Surrogate-model predictions

ML-predicted DFT-HSE06 predicts that a substitutional Sb dopant complexed with an interstitial Co atom in diamond cubic Si (remark: shallow levels aren't counted) has a charge-state transition level (+2/+1) referenced to the VBM of 0.74 eV.